# Properties predicted by machine learning for possibly hypothetical materials (not simulated directly)

Compound & Theory & Remark & Work of adhesion (W_ad) [J/m^2] \\
\hline
stack of two Ta4Co2SbS12 monolayers & ML-r²SCAN+rVV10 & this method failed a lab check & 0.34 \\
stack of two TiBr2 monolayers & ML-r²SCAN+rVV10 & this method failed a lab check & 0.20 \\
stack of two FeCl3 monolayers & ML-r²SCAN+rVV10 & this method failed a lab check & 0.19 \\
stack of two Zr2AsS2 monolayers & ML-r²SCAN+rVV10 & this method failed a lab check & 0.33 \\
stack of two Ni2SbS2 monolayers & ML-r²SCAN+rVV10 & this method failed a lab check & 0.50 \\
stack of two Ta2Te6I monolayers & ML-r²SCAN+rVV10 & this method failed a lab check & 0.32 \\
stack of two MgPTe3 monolayers & ML-r²SCAN+rVV10 & this method failed a lab check & 0.25 \\
ZnIn2Te4 homobilayer (parent space group 160) & ML-r²SCAN+rVV10 & this method failed a lab check & 0.28 \\
bilayer Nb2AgTe4 & ML-r²SCAN+rVV10 & this method failed a lab check & 0.45 \\
stack of two CuInSb2Se6 monolayers & ML-r²SCAN+rVV10 & this method failed a lab check & 0.34 \\
stack of two PtI2 monolayers & ML-r²SCAN+rVV10 & this method failed a lab check & 0.31 \\
stack of two FeAs2 monolayers & ML-r²SCAN+rVV10 & this method failed a lab check & 0.42 \\